Au3CrLa6Mg2Rh8 in P4/mmm | ML-r2SCAN | plasma frequency: 2.78 eV
Mn3Nb2Ni4Ge2Pd in P3m1 | ML-r2SCAN | plasma frequency: 2.27 eV